| crystal | symmetry | system | functional | remark | ionization potential [eV] |
|---|---|---|---|---|---|
| Cl6CsPuV(11-22) | #149 | from the bulk band edges | ML-HSE06 | - | 5.7 |
| As2Ba3Fr3GeN3(01-1) | #2 | from the bulk band edges | ML-HSE06 | - | 2.0 |
| Cl4LaNa(10-1) | #15 | from the bulk band edges | ML-HSE06 | - | 8.5 |
| Nd2Te3(100) | #62 | from the bulk band edges | ML-HSE06 | 4f levels left out | 5.4 |
| BaLi2O2(100) | #141 | from the bulk band edges | ML-r2SCAN | - | 3.7 |
| BaSi2O5 | Cmce | (001) surface, from the bulk band edges | ML-r2SCAN | - | 4.8 |
| Bi2O11S4(011) | #14 | from the bulk band edges | ML-HSE06 | - | 7.7 |
| O47Pt8SSr8Te8(110) | #1 | from the bulk band edges | ML-r²SCAN+U | - | 6.1 |
| C16H20O3(113) | #2 | from the bulk band edges | ML-HSE06 | - | 6.0 |
| HgNa6Te3(001) | #129 | from the bulk band edges | ML-HSE06 | - | 4.3 |
| As2LaO6Rb3(10-12) | #164 | from the bulk band edges | ML-r2SCAN | - | 4.4 |
| C3H5N3O2(010) | #33 | from the bulk band edges | ML-HSE06 | - | 7.1 |